{"formula": "PaHg2N3", "sg": "C2/c", "case": "(001)-oriented surface", "xc": "ML-r2SCAN", "ionisation energy [eV]": 5.27}
{"formula": "dysprosium orthoferrite (DyFeO3)", "sg": "R-3", "case": "(01-12)-oriented surface", "xc": "ML-r2SCAN", "remark": "4f levels left out", "ionisation energy [eV]": 4.61}
{"formula": "BaN3Br", "sg": "P2_1/m", "case": "(001)-oriented surface", "xc": "ML-r2SCAN", "ionisation energy [eV]": 6.15}
{"formula": "Ga3VAl5S13", "sg": "Cmc2_1", "case": "(010)-oriented surface", "xc": "ML-r2SCAN+rVV10", "ionisation energy [eV]": 5.12}